Estimated by a model fitted to DFT

At the ML-predicted HSE06 level, the Ag_Si–P_Si pair in diamond cubic Si shows a pair binding energy (energy released on pairing) for Ag_Si¹⁻ + P_Si¹⁺ ⇌ (Ag_Si–P_Si)⁰ of 1.16 eV. At the ML-estimated HSE06 level, the Feᵢ–Liᵢ pair in wurtzite GaN [P6₃mc] shows a pair binding energy (energy released on pairing) for Feᵢ⁰ + Liᵢ¹⁺ ⇌ (Feᵢ–Liᵢ)¹⁺ of 0.25 eV.